Estimated by a model fitted to DFT

Compound  Method  Remark  Work of separation [J/m²]
bcc W(110) on hexagonal FeSn(20-21)  ML-predicted r2SCAN+rVV10  -  3.39
L10 MnPt(001) on defect chalcopyrite ZnIn$_2$Te$_4$(001)  ML-predicted r2SCAN+rVV10  this method failed a lab check: work of separation  1.82
hexagonal Hf$_5$Si$_3$(10-10) on tetragonal CuGaSe$_2$(110)  ML-predicted r2SCAN+rVV10  this method failed a lab check: work of separation  2.59
cubic CoSi$_2$(110) on fcc Rh(110)  ML-predicted r2SCAN+rVV10  -  4.79
hexagonal BaAgSb(10-10) on SnSe(100) [Pnma]  ML-predicted r2SCAN+rVV10  -  0.73
trigonal BaMg$_2$Bi$_2$(10-11) on trigonal CaSb$_2$O$_6$(11-20)  ML-predicted r2SCAN+rVV10  -  1.19
NiAl(110) coating on Li$_3$PO$_4$(110) (lithiophosphate structure)  ML-predicted r2SCAN+rVV10  this method failed a lab check: a work of adhesion's change between two substrates  0.57
cubic CdSe(110) on orthorhombic PtGeSe(100)  ML-predicted r2SCAN+rVV10  -  0.83